Surrogate-model predictions for real and hypothetical materials (not first-principles results):

When Zr5PdSb3 (#193) is calculated with ML-r²SCAN, the formation energy is -0.82 eV per atom.

When Ba8CaGa2 (C2/m) is calculated with ML-r²SCAN, the formation energy is -0.15 eV per atom.

When VNiRuAl (#216) is calculated with ML-r²SCAN, the formation energy is -0.52 eV per atom.

We ran ML-r²SCAN on Ba3Bi10SeS5 (#9) and found that its formation energy is -0.80 eV per atom.